Learned estimates of DFT results for materials that may not exist.

When a Si antisite on the Al site in rhombohedral AlSi<sub>2</sub>As (R3m) is calculated with ML-HSE06 (remark: further charges may be stable), the (0/+) defect level above the top of the valence band is 1.30 eV.
When a Be dopant on a B site in tetragonal CaB<sub>2</sub>C<sub>2</sub> (I4/mcm) is calculated with ML-DD-RSH-CAM (remark: further charges may be stable), the (0/+) defect level above the top of the valence band is 0.03 eV.
We ran ML-DD-RSH-CAM on F on O's site in BaNb2O6 (Pbam) (remark: further charges may be stable) and found that its (0/+) defect level above the top of the valence band is 4.39 eV.
We ran ML-HSE06 on interstitial Ge in orthorhombic Ca<sub>2</sub>GeO<sub>4</sub> (Pbam) (remark: further charges may be stable) and found that its (0/+) defect level above the top of the valence band is 3.67 eV.
We ran ML-HSE06 on an Al dopant on a Mg site in orthorhombic Ca<sub>3</sub>Mg<sub>8</sub>Zn<sub>4</sub>HgSe<sub>16</sub> (Fdd2) (remark: further charges may be stable) and found that its (0/+) defect level above the top of the valence band is 2.66 eV.
We ran ML-HSE06 on interstitial H in triclinic W<sub>4</sub>Te<sub>11</sub>SeO<sub>48</sub> (P-1) (remark: further charges may be stable) and found that its (0/+) defect level above the top of the valence band is 2.81 eV.
We ran ML-HSE06 on a C dopant on an O site in orthorhombic SnO (Pbcm) (remark: further charges may be stable) and found that its (0/+) defect level above the top of the valence band is 0.71 eV.
We ran ML-HSE06 on Si on C's site in SiC (R3m) (remark: further charges may be stable) and found that its (0/+) defect level above the top of the valence band is 0.37 eV.
We ran ML-HSE06 on W on Te's site in WTe2 (P-6m2) (remark: further charges may be stable) and found that its (0/+) defect level above the top of the valence band is 0.50 eV.
When interstitial H in monoclinic V<sub>2</sub>Te<sub>2</sub>O<sub>9</sub> (P2<sub>1</sub>/c) is calculated with ML-HSE06 (remark: further charges may be stable), the (0/+) defect level above the top of the valence band is 1.79 eV.
We ran ML-r2SCAN+rVV10 with HSE06 band edges on a missing O atom in monoclinic WO(SO<sub>4</sub>)<sub>2</sub> (P2<sub>1</sub>/c) (remark: further charges may be stable) and found that its (0/+) defect level above the top of the valence band is 1.81 eV.
When Si on C's site in ThSi2C3 (Cmc21) is calculated with ML-HSE06 (remark: further charges may be stable), the (0/+) defect level above the top of the valence band is 0.52 eV.